At the ML-HSE06 + SOC level, AlN/In0.3125Al0.6875N on GaN(0001) (remark: this method failed a lab check) shows an electron barrier from the first layer into the second of -1.5 eV. According to ML-HSE06 + SOC, the interface of AlP with InxGa1−xP (x = 0.8125), strained to GaAs (001) (remark: this method failed a lab check) has an electron barrier from the first layer into the second of 0.2 eV.